# Values estimated by a neural network for possibly hypothetical materials

Calculations on Hf5Ti4Pd [P4/mmm] with ML-r²SCAN yield a magnetization M of 0.001 Bohr magnetons per atom.

Calculations on TiNiAs [No. 137] with ML-GGA-PBEsol yield a magnetization M of 0.000 Bohr magnetons per atom.

With ML-GGA-PBEsol, we obtain for Rb3Nb3Sn4B12W6 [No. 11] a magnetization M of 0.000 Bohr magnetons per atom.

Calculations on Ga5Al7 [Cm] with ML-r2SCAN+U yield a magnetization M of 0.000 Bohr magnetons per atom.